ML-DFT (r2SCAN) gives ZnSn2Y3 (#123) a shear modulus of elasticity of 32.8 GPa.